Values estimated by a neural network for possibly hypothetical materials (not first-principles results).

formula; symmetry; case; theory; result
Cu3TaSeS3; R3m, No. 160; -; ML-DFT-r2SCAN; lattice contribution to the thermal conductivity at 300 K (directional average, single isotope per element, r2SCAN + BTE) 4.9 W m-1 K-1
Na2CdTiF8; Cmmm, No. 65; evaluated at temperature T = 300 K; ML-DFT-r2SCAN; isotope-pure lattice thermal conductivity (LTC) 1.67 W m-1 K-1
BeSrGe2P4; P21; at 300 K; ML-DFT-r2SCAN; isotope-pure lattice thermal conductivity (LTC) 4.7 W m-1 K-1
PtSeS; P321, No. 150; temperature: 300; ML-r2SCAN+rVV10; lattice contribution to the thermal conductivity at 300 K (directional average, single isotope per element, r2SCAN + BTE) 43 W m-1 K-1
ordered GeTe0.5Se0.5; P2_1/c, No. 14; temperature: 300; ML-r2SCAN+rVV10; lattice contribution to the thermal conductivity at 300 K (directional average, single isotope per element, r2SCAN + BTE) 1.94 W m-1 K-1
Ba24Bi15TaO64; R3m, No. 160; evaluated at temperature T = 300 K; ML-DFT-r2SCAN; isotope-pure lattice thermal conductivity (LTC) 0.98 W m-1 K-1
CuYOTe; P4/nmm; at 300 K; ML-DFT-r2SCAN; isotope-pure lattice thermal conductivity (LTC) 1.81 W m-1 K-1
VCr5ClO8F; R3m, No. 160; evaluated at temperature T = 300 K; ML-r2SCAN+U; isotope-pure lattice thermal conductivity (LTC) 18.5 W m-1 K-1
Au4CdP12; P2_1/c, No. 14; evaluated at temperature T = 300 K; ML-DFT-r2SCAN; isotope-pure lattice thermal conductivity (LTC) 0.62 W m-1 K-1
Be8SnSi2As2Se7; Pmn21; -; ML-DFT-r2SCAN; lattice contribution to the thermal conductivity at 300 K (directional average, single isotope per element, r2SCAN + BTE) 44 W m-1 K-1
apatite-type Sr10(PO4)6S; -; evaluated at temperature T = 300 K; ML-DFT-r2SCAN; isotope-pure lattice thermal conductivity (LTC) 0.95 W m-1 K-1
Li8As2Po; Immm, No. 71; evaluated at temperature T = 300 K; ML-r2SCAN+rVV10; isotope-pure lattice thermal conductivity (LTC) 2.20 W m-1 K-1